Calculated results with some random noise added

{"formula": "monoclinic HfO2", "sg": "P21/c", "case": "W on Hf's site next to Zr on Hf's site", "xc": "approximate HSE06", "remark": "some electrons of W_Hf–Zr_Hf(-3) may be the host's own", "transition level ε(−1/−3) measured from the VBM [eV]": 5.58}
{"formula": "3C-SiC", "case": "carbon vacancy defect paired with oxygen at the carbon position", "xc": "approximate HSE06", "transition level ε(+3/+2) measured from the VBM [eV]": 0.46}